# Surrogate-model predictions for materials that may not exist (not first-principles results)

Crystal & Symmetry & Case & Method & Result \\
\hline
BaOSeZn & #63 & - & ML-r²SCAN+rVV10 & modulus of rigidity 36 GPa \\
CrO8P2Zn2 & #2 & - & ML-r²SCAN+U & average electron effective mass 0.6 mₑ \\
Al2AuMo & #123 & - & ML-HSE06 hybrid DFT & estimated band-gap energy 0.0 eV \\
Nb2PS & P41212 & (100) surface & ML-r2SCAN meta-GGA & specific surface energy 1.2 J m⁻² \\